Neural-network predictions for possibly hypothetical materials.

Task: estimate the ML-r²SCAN result for Ca2 Cd1 F8 Sr1 (021) in Pmmm, #47 (from the bulk band edges).
Answer: ionization potential 8.3 eV

Q: What does ML-r²SCAN+U give for the (410) surface of SrCo2Cu3F10 in Pc (from the bulk band edges)?
A: The ionization potential is 5.0 eV.